- monolayer HfS2 on Ag(111): ML-r2SCAN+rVV10 with HSE06 band edges (remark: this method failed a lab check) barrier height Φ<sub>Bn</sub> 0.24 eV
- HfSiS/ZrSe<sub>2</sub> monolayer contact: ML-r2SCAN+rVV10 with HSE06 band edges (remark: this method failed a lab check) barrier height Φ<sub>Bn</sub> 0.24 eV
- 1T-TaSe<sub>2</sub>/α-In<sub>2</sub>Se<sub>3</sub> monolayer (tetrahedral In down) contact: ML-r2SCAN+rVV10 with HSE06 band edges (remark: this method failed a lab check) barrier height Φ<sub>Bn</sub> 0.92 eV
- monolayer ZrSe3 on Ag(111): ML-r2SCAN+rVV10 with HSE06 band edges (remark: this method failed a lab check) barrier height Φ<sub>Bn</sub> 0.32 eV
- Pd (100)/SnSe<sub>2</sub> monolayer contact: ML-r2SCAN+rVV10 with HSE06 band edges (remark: this method failed a lab check) barrier height Φ<sub>Bn</sub> 0.15 eV
- TiN (110)/GaS monolayer contact: ML-r2SCAN+rVV10 with HSE06 band edges (remark: this method failed a lab check) barrier height Φ<sub>Bn</sub> 0.87 eV
- monolayer SnS on Ir(111): ML-r2SCAN+rVV10 with HSE06 band edges (remark: this method failed a lab check) barrier height Φ<sub>Bn</sub> 0.96 eV
- TiTe<sub>2</sub>/InSe monolayer contact: ML-r2SCAN+rVV10 with HSE06 band edges (remark: this method failed a lab check) barrier height Φ<sub>Bn</sub> 0.92 eV
- RhTe<sub>2</sub>/GaS monolayer contact: ML-r2SCAN+rVV10 with HSE06 band edges (remark: this method failed a lab check) barrier height Φ<sub>Bn</sub> 1.34 eV
- monolayer BiOBr on TiTe2: ML-r2SCAN+rVV10 with HSE06 band edges (remark: this method failed a lab check) barrier height Φ<sub>Bn</sub> 0.13 eV
- Cd (10-10)/α-In<sub>2</sub>Se<sub>3</sub> monolayer (octahedral In down) contact: ML-r2SCAN+rVV10 with HSE06 band edges (remark: this method failed a lab check) barrier height Φ<sub>Bn</sub> -0.53 eV
- Al (100)/WSSe monolayer (S side down) contact: ML-r2SCAN+rVV10 with HSE06 band edges (remark: this method failed a lab check) barrier height Φ<sub>Bn</sub> 0.51 eV
- W (111)/MoS<sub>2</sub> monolayer contact: ML-r2SCAN+rVV10 with HSE06 band edges (remark: this method failed a lab check) barrier height Φ<sub>Bn</sub> 0.72 eV
- monolayer MoTe2 on ZrSiTe: ML-r2SCAN+rVV10 with HSE06 band edges (remark: this method failed a lab check) barrier height Φ<sub>Bn</sub> 1.17 eV
- Pd (100)/BiOBr monolayer contact: ML-r2SCAN+rVV10 with HSE06 band edges (remark: this method failed a lab check) barrier height Φ<sub>Bn</sub> -0.23 eV
- Cr (100)/GaTe monolayer contact: ML-r2SCAN+rVV10 with HSE06 band edges (remark: this method failed a lab check) barrier height Φ<sub>Bn</sub> 1.05 eV
- NbS<sub>2</sub>/BiOCl monolayer contact: ML-r2SCAN+rVV10 with HSE06 band edges (remark: this method failed a lab check) barrier height Φ<sub>Bn</sub> 1.57 eV
- monolayer PbI2 on TiC(100): ML-r2SCAN+rVV10 with HSE06 band edges (remark: this method failed a lab check) barrier height Φ<sub>Bn</sub> 0.29 eV
- monolayer WSSe (Se side down) on Au(111): ML-r2SCAN+rVV10 with HSE06 band edges (remark: this method failed a lab check) barrier height Φ<sub>Bn</sub> 1.15 eV
- monolayer Bi2Te3 on IrO2(110): ML-r2SCAN+rVV10 with HSE06 band edges (remark: this method failed a lab check) barrier height Φ<sub>Bn</sub> -0.32 eV
- NbS<sub>2</sub>/WSi<sub>2</sub>N<sub>4</sub> monolayer contact: ML-r2SCAN+rVV10 with HSE06 band edges (remark: this method failed a lab check) barrier height Φ<sub>Bn</sub> 2.39 eV
- In (001)/SnS<sub>2</sub> monolayer contact: ML-r2SCAN+rVV10 with HSE06 band edges (remark: this method failed a lab check) barrier height Φ<sub>Bn</sub> 0.20 eV
- monolayer WS2 on Ni(100): ML-r2SCAN+rVV10 with HSE06 band edges (remark: this method failed a lab check) barrier height Φ<sub>Bn</sub> 0.86 eV
- monolayer α-In2Se3 (octahedral In down) on PdTe2: ML-r2SCAN+rVV10 with HSE06 band edges (remark: this method failed a lab check) barrier height Φ<sub>Bn</sub> -0.30 eV